At the ML-r2SCAN level, Sc<sub>2</sub>Au<sub>3</sub>In<sub>6</sub> (P-62m, no. 189) shows a lowest plasmon of 11.8 eV.
According to ML-r2SCAN, Ge<sub>3</sub>MgIr<sub>2</sub> (P4/mmm, no. 123) has a resistivity times mean free path along best axis of 17.8 ×10⁻¹⁶ Ω m².
According to ML-r2SCAN, Sc<sub>4</sub>Mn<sub>2</sub>SnGe<sub>2</sub>S<sub>12</sub> (P-1, no. 2) has a Debye temperature of the mean phonon frequency of 388 K.
At the ML-r2SCAN level, FeCo8AgRh6 (P63/mmc) shows a permittivity at 633 nm (ε2) of 31.2.
According to ML-r2SCAN+rVV10 shifted to the HSE06 gap, C<sub>12</sub>Cl<sub>40</sub>As<sub>2</sub>Mn<sub>3</sub>N<sub>8</sub>S<sub>8</sub> (P-1, no. 2) has a predicted onset above band gap of 0.151 eV.
According to ML-r2SCAN, TiTa<sub>3</sub>Mo<sub>2</sub> (P4/mmm, no. 123) has a formation energy with spin-orbit coupling of -0.09 eV/atom.
At the ML-r2SCAN level, Zn2RhAl (Fm-3m) shows a Young's modulus of 113 GPa.
According to ML-r2SCAN, Zr<sub>4</sub>BN<sub>2</sub> (Cmcm, no. 63) has a highest phonon frequency of 604 cm-1.